Task: estimate the ML-r²SCAN+rVV10 result for Ba1 Ca1 La2 Se4 (space group P2/m, No. 10).
Answer: E_form -2.27 eV/atom